Output of a DFT surrogate for real and hypothetical materials (not simulated directly):

Crystal & Theory & Remark & Work of separation per unit area [J/m²] \\
\hline
film of rhombohedral Bi(0001) on cubic LaMg(100), fit 2 & ML-r2SCAN+rVV10 & this method failed a lab check & 1.92 \\
film of orthorhombic ScAlN$_2$(010) [wurtzite (10-10)] on ε-GaSe(0001) & ML-r2SCAN+rVV10 & this method failed a lab check & 0.53 \\
Pm-3m YPd3(100) on Fm-3m Co2FeAl(110) & ML-r2SCAN+rVV10 & this method failed a lab check & 3.90 \\
film of rhombohedral Ga$_2$O$_3$(0001) on tetragonal SnO$_2$(100) & ML-r2SCAN+rVV10 & this method failed a lab check & 0.74 \\